Within ML-r²SCAN with HSE06 band edges, a ScCu/Si(111) stack, with segregated P (remark: this method failed a lab check) is found to have an electron injection barrier of 0.22 eV.
a Eu/AlN(000-1) stack was studied in ML-r²SCAN with HSE06 band edges (remark: this method failed a lab check), where its electron injection barrier equals 2.74 eV.
a Pt<sub>3</sub>Zn/InAs(110) stack was studied in ML-r²SCAN with HSE06 band edges (remark: this method failed a lab check), where its electron injection barrier equals -0.39 eV.
Within ML-r²SCAN with HSE06 band edges, VRh on GaP(001) (remark: this method failed a lab check) is found to have an electron injection barrier of 1.14 eV.
a RhO<sub>2</sub>/BeTe(001) stack was studied in ML-r²SCAN with HSE06 band edges (remark: this method failed a lab check), where its electron injection barrier equals 2.49 eV.
Within ML-r²SCAN with HSE06 band edges, an Ir/GaN(000-1) stack (remark: this method failed a lab check) is found to have an electron injection barrier of 1.11 eV.
CuAl on ZnSe(001) was studied in ML-r²SCAN with HSE06 band edges (remark: this method failed a lab check), where its electron injection barrier equals 0.78 eV.
a CoGa<sub>3</sub>/c-BN(001) stack was studied in ML-r²SCAN with HSE06 band edges (remark: this method failed a lab check), where its electron injection barrier equals 3.19 eV.
Within ML-r²SCAN with HSE06 band edges, a Pt<sub>2</sub>Ga<sub>3</sub>/GaAs(001) stack (remark: this method failed a lab check) is found to have an electron injection barrier of 0.74 eV.
Nb5Si3 on c-BN(110) was studied in ML-r²SCAN with HSE06 band edges (remark: this method failed a lab check), where its electron injection barrier equals 2.92 eV.
Within ML-r²SCAN with HSE06 band edges, a Mo<sub>3</sub>Ge/AlSb(001) stack (remark: this method failed a lab check) is found to have an electron injection barrier of 0.99 eV.
Within ML-r²SCAN with HSE06 band edges, ZrNi2Si2 on AlN(10-10) (remark: this method failed a lab check) is found to have an electron injection barrier of 2.39 eV.
a Co<sub>2</sub>Si/AlGaN<sub>2</sub>(0001) stack was studied in ML-r²SCAN with HSE06 band edges (remark: this method failed a lab check), where its electron injection barrier equals 1.80 eV.
Within ML-r²SCAN with HSE06 band edges, ScZn12 on CdS(000-1) (remark: this method failed a lab check) is found to have an electron injection barrier of 0.17 eV.
Within ML-r²SCAN with HSE06 band edges, a TiGa<sub>3</sub>/GaSb(001) stack (remark: this method failed a lab check) is found to have an electron injection barrier of 0.41 eV.
a VIr<sub>3</sub>/4H-SiC(0001) stack was studied in ML-r²SCAN with HSE06 band edges (remark: this method failed a lab check), where its electron injection barrier equals 1.94 eV.
a WGe<sub>2</sub>/6H-SiC(000-1) stack was studied in ML-r²SCAN with HSE06 band edges (remark: this method failed a lab check), where its electron injection barrier equals 1.45 eV.
an Y<sub>3</sub>Au<sub>2</sub>/GaN(10-10) stack was studied in ML-r²SCAN with HSE06 band edges (remark: this method failed a lab check), where its electron injection barrier equals 0.86 eV.
a Pd<sub>2</sub>Ga/InGaAs<sub>2</sub>(110) stack was studied in ML-r²SCAN with HSE06 band edges (remark: this method failed a lab check), where its electron injection barrier equals 0.00 eV.
Within ML-r²SCAN with HSE06 band edges, a PtSn/α-Ga<sub>2</sub>O<sub>3</sub>(0001) stack (remark: this method failed a lab check) is found to have an electron injection barrier of 1.48 eV.
Within ML-r²SCAN with HSE06 band edges, an Au<sub>3</sub>Cu/AlN(000-1) stack (remark: this method failed a lab check) is found to have an electron injection barrier of 4.10 eV.
a EuSi<sub>2</sub>/β-Ga<sub>2</sub>O<sub>3</sub>(001) stack was studied in ML-r²SCAN with HSE06 band edges (remark: this method failed a lab check), where its electron injection barrier equals -0.06 eV.
a Cu<sub>2</sub>As/Si(111) stack was studied in ML-r²SCAN with HSE06 band edges (remark: this method failed a lab check), where its electron injection barrier equals 0.52 eV.
Within ML-r²SCAN with HSE06 band edges, a Ta<sub>2</sub>Si/AlP(110) stack (remark: this method failed a lab check) is found to have an electron injection barrier of 0.58 eV.